Estimates for ideal, clean interfaces

When F-43m InP(100) on Fd-3m Ge(110) is calculated with ML-r2SCAN+rVV10, the W_sep is 2.1 J/m^2.

We ran ML-r2SCAN+rVV10 on the Nb₂Se (001)/Co₂AlSi₂ (112̄0) interface and found that its W_sep is 1.7 J/m^2.